Output of a DFT surrogate for real and hypothetical materials:

## LaScO3/PbSnO3 on PbHf0.75Ti0.25O3(001)
an ML model of a dielectric-dependent hybrid with spin–orbit coupling results
remark: this method failed a lab check
hole barrier from the first layer into the second layer: -0.55 eV

## La0.5Y0.5InO3/KTa0.25Nb0.75O3 on SrTiO3(001)
an ML model of a dielectric-dependent hybrid with spin–orbit coupling results
remark: this method failed a lab check
hole barrier from the first layer into the second layer: 0.25 eV

## KTaO3/NaTa0.5Nb0.5O3 on CaHfO3(001)
an ML model of a dielectric-dependent hybrid with spin–orbit coupling results
remark: this method failed a lab check
hole barrier from the first layer into the second layer: -0.10 eV

## β-AlGaO3–β-Ga1.25Al0.75O3 heterointerface, pseudomorphic on β-Al0.5In0.25Ga1.25O3(010)
an ML model of a dielectric-dependent hybrid with spin–orbit coupling results
remark: this method failed a lab check
hole barrier from the first layer into the second layer: -0.03 eV

## La0.5Y0.5Al0.75Sc0.25O3–CaSnO3 heterointerface, pseudomorphic on CaHf0.5Sn0.5O3(001)
an ML model of a dielectric-dependent hybrid with spin–orbit coupling results
remark: this method failed a lab check
hole barrier from the first layer into the second layer: 0.75 eV

## β-Al1.5Ga0.5O3/β-AlGaO3 on β-Al0.75In0.5Ga0.75O3(001)
an ML model of a dielectric-dependent hybrid with spin–orbit coupling results
remark: this method failed a lab check
hole barrier from the first layer into the second layer: -0.16 eV

## KNb0.5Ta0.5O3–La0.5Y0.5Al0.25Lu0.75O3 heterointerface, pseudomorphic on SrTiO3(001)
an ML model of a dielectric-dependent hybrid with spin–orbit coupling results
remark: this method failed a lab check
hole barrier from the first layer into the second layer: -0.55 eV

## AgTaO3–Na0.5K0.5NbO3 heterointerface, pseudomorphic on SrSn0.75Ti0.25O3(001)
an ML model of a dielectric-dependent hybrid with spin–orbit coupling results
remark: this method failed a lab check
hole barrier from the first layer into the second layer: 0.34 eV

## PbSnO3–CaZrO3 heterointerface, pseudomorphic on PbSnO3(001)
an ML model of a dielectric-dependent hybrid with spin–orbit coupling results
remark: this method failed a lab check
hole barrier from the first layer into the second layer: 0.98 eV

## LaY0.25Sc0.75O3–Pb0.5Ba0.5ZrO3 heterointerface, pseudomorphic on K0.5Ag0.5NbO3(001)
an ML model of a dielectric-dependent hybrid with spin–orbit coupling results
remark: this method failed a lab check
hole barrier from the first layer into the second layer: -0.58 eV

## β-AlGaO3/β-AlIn0.25Ga0.75O3 on β-In0.25Ga1.75O3(−201)
an ML model of a dielectric-dependent hybrid with spin–orbit coupling results
remark: this method failed a lab check
hole barrier from the first layer into the second layer: -0.06 eV

## K0.5Na0.5Nb0.5Sb0.5O3–KTaO3 heterointerface, pseudomorphic on LaIn0.5Lu0.5O3(001)
an ML model of a dielectric-dependent hybrid with spin–orbit coupling results
remark: this method failed a lab check
hole barrier from the first layer into the second layer: -0.19 eV